Estimated by a model fitted to DFT

polar orthorhombic HfO2, Al occupying one Hf site next to an interstitial N atom
functional: ML-predicted HSE06
binding energy associated with Al_Hf(-1) + N_i(0) → Al_Hf–N_i(-1): 0.58 eV